Task: estimate the ML-r2SCAN+rVV10 with HSE06 band edges result for LiCl(100) [Fm$\bar{3}$m]/RbO(001) [Immm].
Answer: hole barrier from the film into the substrate -5.60 eV

Q: What does ML-r2SCAN+rVV10 with HSE06 band edges give for Bi$_{2}$Se$_{3}$(0001) [R$\bar{3}$m]/BaO$_{2}$(110) [I4/mmm]?
A: The hole barrier from the film into the substrate is -0.05 eV.

Task: estimate the ML-r2SCAN+rVV10 with HSE06 band edges result for GaSb(100) [F$\bar{4}$3m]/La$_{2}$O$_{3}$(0001) [P$\bar{3}$m1], coincidence cell 4.
Answer: hole barrier from the film into the substrate 3.36 eV

Q: What does ML-r2SCAN+rVV10 with HSE06 band edges give for TlInTe$_{2}$(100) [I4/mcm]/SiGe(110) [F$\bar{4}$3m]?
A: The hole barrier from the film into the substrate is -0.55 eV.

Task: estimate the ML-r2SCAN+rVV10 with HSE06 band edges result for Ar(100) [Fm$\bar{3}$m]/KMgF$_{3}$(110) [Pm$\bar{3}$m].
Answer: hole barrier from the film into the substrate -0.76 eV

Q: What does ML-r2SCAN+rVV10 with HSE06 band edges give for GeSe(100) [Pnma]/SrF$_{2}$(111) [Fm$\bar{3}$m]?
A: The hole barrier from the film into the substrate is 4.70 eV.

Q: What does ML-r2SCAN+rVV10 with HSE06 band edges give for KI(100) [Fm$\bar{3}$m]/TiPtSn(110) [F$\bar{4}$3m]?
A: The hole barrier from the film into the substrate is -3.05 eV.

Q: What does ML-r2SCAN+rVV10 with HSE06 band edges give for Pnma LaRhO3(001) on F-43m SiGe(110)?
A: The hole barrier from the film into the substrate is -1.34 eV.

Q: What does ML-r2SCAN+rVV10 with HSE06 band edges give for MnTe(11$\bar{2}$0) [P6$_{3}$/mmc]/Ba$_{3}$V$_{2}$O$_{8}$(01$\bar{1}$2) [R$\bar{3}$m]?
A: The hole barrier from the film into the substrate is 3.91 eV.

Q: What does ML-r2SCAN+rVV10 with HSE06 band edges give for MgBr$_{2}$(0001) [P$\bar{3}$m1]/AlF$_{3}$(11$\bar{2}$0) [R$\bar{3}$c]?
A: The hole barrier from the film into the substrate is 5.24 eV.

Q: What does ML-r2SCAN+rVV10 with HSE06 band edges give for GeTe(100) [Fm$\bar{3}$m]/Ca$_{2}$Ge(100) [Pnma], coincidence cell 2?
A: The hole barrier from the film into the substrate is 0.08 eV.

Task: estimate the ML-r2SCAN+rVV10 with HSE06 band edges result for P-3m1 MgBr2(0001) on R-3m RbNdS2(10-11) (remark: 4f levels left out).
Answer: hole barrier from the film into the substrate -2.78 eV

Task: estimate the ML-r2SCAN+rVV10 with HSE06 band edges result for Imma MgB7(010) on Fm-3m MgSe(100).
Answer: hole barrier from the film into the substrate 1.03 eV

Q: What does ML-r2SCAN+rVV10 with HSE06 band edges give for SrO(100) [Fm$\bar{3}$m]/CaIn$_{2}$P$_{2}$(10$\bar{1}$0) [P6$_{3}$/mmc]?
A: The hole barrier from the film into the substrate is -3.26 eV.

Task: estimate the ML-r2SCAN+rVV10 with HSE06 band edges result for KLuS$_{2}$(0001) [R$\bar{3}$m]/AgCoO$_{2}$(10$\bar{1}$0) [P6$_{3}$/mmc].
Answer: hole barrier from the film into the substrate 1.74 eV

Q: What does ML-r2SCAN+rVV10 with HSE06 band edges give for KI(100) [Fm$\bar{3}$m]/LaNbO$_{4}$(22$\bar{1}$) [C2/c], coincidence cell 2?
A: The hole barrier from the film into the substrate is 1.22 eV.